Predictions of a model fitted to DFT for possibly hypothetical materials (not calculations).

We ran ML-r²SCAN+rVV10 with HSE06 band edges on the Sn (100)/ML Bi$_2$Te$_3$ junction (remark: this method failed a lab check) and found that its n-SBH is -0.65 eV.
We ran ML-HSE06 hybrid DFT on cubic CoNb$_3$As$_6$ (Fm-3m) and found that its predicted energy gap is 0.00 eV.
We ran ML-HSE06 + spin-orbit coupling on a CdS/CdSSe (50% Se) heterostructure, coherently strained to (001)-oriented GaAs (remark: this method failed a lab check) and found that its ΔE$_v$ (CdS relative to CdS$_{0.5}$Se$_{0.5}$) is -0.42 eV.
When amorphous Si27Ga10Ge9Se54 is calculated with ML-r²SCAN+D3 (remark: a learned potential made the glass), the predicted energy gap excluding band tails is 1.87 eV.